Properties predicted by machine learning for materials that may not exist (not first-principles results).

* GaN/In0.125Al0.625Ga0.25N on Cd0.24Zn0.76O(10−10): ML-HSE06 + SOC (remark: this method failed a lab check) hole barrier from the first layer into the second 0.25 eV
* Rh<sub>3</sub>Ir/a-Al<sub>2</sub>O<sub>3</sub> interface: ML-r2SCAN (remark: a learned potential made the glass; this method failed a lab check) effective work function 4.85 eV
* C8H6AgN3O2 (space group P2_1/c), Ag-site vacancy (V_Ag): ML-HSE06 (remark: further charges may be stable) transition level above valence band (0/-1) 0.91 eV
* Rb<sub>2</sub>ZrSb<sub>2</sub> (space group Ibam, orthorhombic): ML-r2SCAN+rVV10 (remark: without LO-TO splitting) top optical phonon 240 cm-1
* I41/amd Sn(101) on P63/mmc ZrNi3(10-10): ML-r2SCAN+rVV10 (remark: this method failed a lab check) work of separation 3.14 J/m²
* In<sub>4</sub>Ga<sub>2</sub>S<sub>9</sub> (space group C2, monoclinic): ML-r2SCAN+rVV10 hole mass 2.07 m_e
* hexagonal ZnO (11-20)/cubic CoCr<sub>2</sub>O<sub>4</sub> (110): ML-r2SCAN+rVV10 with HSE06 band edges valence offset (film less substrate) -0.71 eV
* film of PtCoO<sub>2</sub> on diamond (110): ML-r2SCAN with HSE06 band edges (remark: this method failed a lab check) electron barrier 3.48 eV